Approximate values: calculated results with some random noise added.

Question: For a vacancy–nitrogen defect pair (v_Y–N_O) in cubic Y2O3, what is the binding energy Eb (energy cost of separating the pair) for (N_O-v_Y)^{4+} from N_O^{4+} + v_Y^{0} in approximate r2SCAN meta-GGA? Answer: 4.88 eV.
Applied to a tantalum–magnesium defect pair (Ta_Hf–Mg_Hf) in ferroelectric orthorhombic HfO2 (remark: some electrons of Mg_Hf–Ta_Hf(-6) may be the host's own; Mg_Hf–Ta_Hf(-6) may not be converged; some electrons of Ta_Hf(-4) may be the host's own), approximate PBE0 gives the binding energy Eb (energy cost of separating the pair) for (Mg_Hf-Ta_Hf)^{6-} from Mg_Hf^{2-} + Ta_Hf^{4-} as about -0.8 eV.
According to approximate HSE06 hybrid DFT, the binding energy Eb (energy cost of separating the pair) for (Al_B-v_B)^{-} from Al_B^{0} + v_B^{-} for Al on B's site next to a vacancy of B in h-BN (P63/mmc) (remark: v_B can rearrange into a lower defect) equals 1.5 eV.
Entry for a vacancy–nitrogen defect pair (v_O–N_O) in Cu2O (Pn-3m, #224): approximate HSE06 hybrid DFT binding energy Eb (energy cost of separating the pair) for Fermi level at the conduction band minimum = about 0.55 eV.
The table lists the approximate PBE0 binding energy Eb (energy cost of separating the pair) for (Mg_Si-H_i)^{-} from Mg_Si^{2-} + H_i^{+} for a hydrogen–magnesium defect pair (H_i–Mg_Si) in quartz (SiO2) (P3_221, #154) as about 3.65 eV.
Next is Hf on Al's site next to a vacancy of Al in wurtzite AlN (P63mc) (remark: v_Al can rearrange into a lower defect), where approximate HSE06 hybrid DFT puts the binding energy Eb (energy cost of separating the pair) for Fermi level in the middle of the gap at 1.7 eV.
Here the binding energy Eb (energy cost of separating the pair) for (Al_Si-Mg_Si)^{0} from Al_Si^{0} + Mg_Si^{0} for a magnesium–aluminum defect pair (Mg_Si–Al_Si) in beta-Si3N4 is given by approximate HSE06 hybrid DFT as 0.3 eV.
Applied to a germanium–aluminum defect pair (Ge_C–Al_C) in C (Fd-3m, #227), approximate r2SCAN meta-GGA gives the binding energy Eb (energy cost of separating the pair) for (Al_C-Ge_C)^{0} from Al_C^{0} + Ge_C^{0} as -1.23 eV.
Using approximate HSE06 hybrid DFT, we find that the binding energy Eb (energy cost of separating the pair) for Fermi level at the conduction band minimum for F on O's site next to a vacancy of O in monoclinic ZrO2 (P21/c) is 0.14 eV.
For a system consisting of a vacancy–magnesium defect pair (v_B–Mg_B) in hexagonal BN (remark: Mg_B–v_B(0) can rearrange into a lower defect; Mg_B–v_B(0) has rearranged away from the named sites; Mg_B–v_B can rearrange into a lower defect; v_B can rearrange into a lower defect), the approximate PBE0 binding energy Eb (energy cost of separating the pair) for (Mg_B-v_B)^{0} from Mg_B^{0} + v_B^{0} is 3.55 eV.
We report the approximate HSE06 hybrid DFT binding energy Eb (energy cost of separating the pair) for Fermi level in the middle of the gap for a vacancy–lithium defect pair (v_Zn–Li_Zn) in InGaZnO4 (P2/m, #10, an ordered alloy) (remark: the host may rearrange around Li_Zn–v_Zn(0)) as -0.5 eV.
For a system consisting of La on Hf's site next to Ta on Hf's site in HfZrO4 (Pc, an ordered alloy) (remark: the host may rearrange around La_Hf–Ta_Hf(+2); the host may rearrange around La_Hf(+1)), the approximate PBE0 binding energy Eb (energy cost of separating the pair) for (La_Hf-Ta_Hf)^{2+} from La_Hf^{+} + Ta_Hf^{+} is -0.3 eV.
When Na on Zn's site next to Na on Zn's site in zinc-blende ZnS (F-43m) is treated with approximate HSE06 hybrid DFT, the binding energy Eb (energy cost of separating the pair) for Fermi level at the valence band maximum is about 1.2 eV.
Approximate PBE0 binding energy Eb (energy cost of separating the pair) for (Sn_Hf-v_Hf)^{0} from Sn_Hf^{0} + v_Hf^{0} for a vacancy–tin defect pair (v_Hf–Sn_Hf) in m-HfO2 (remark: the host may rearrange around Sn_Hf–v_Hf(0); Sn_Hf–v_Hf can rearrange into a lower defect; the host may rearrange around v_Hf(0)): about -0.7 eV.
With the approximate HSE06 hybrid DFT functional, the binding energy Eb (energy cost of separating the pair) for Fermi level at the valence band maximum for an oxygen–oxygen defect pair (O_i–O_i) in diamond cubic Si (Fd-3m, #227) works out to about 0.6 eV.
Question: For an oxygen–carbon defect pair (O_As–C_As) in zinc-blende AlAs, what is the binding energy Eb (energy cost of separating the pair) for (C_As-O_As)^{2-} from C_As^{-} + O_As^{-} in approximate HSE06 hybrid DFT? Answer: -0.11 eV.
For the binding energy Eb (energy cost of separating the pair) for (O_N-v_N)^{2+} from O_N^{+} + v_N^{+} for a vacancy–oxygen defect pair (v_N–O_N) in wurtzite AlN (P6_3mc, #186), the approximate HSE06 hybrid DFT value is about -0.29 eV.
